{"compound": "LiBa2Al(CN2)4", "space_group": "P212121", "method": "ML-r2SCAN", "modulus of rigidity (G) [GPa]": 19.1}
{"compound": "Ba2NbBO6", "space_group": "R3", "method": "ML-r2SCAN+U", "modulus of rigidity (G) [GPa]": 32.1}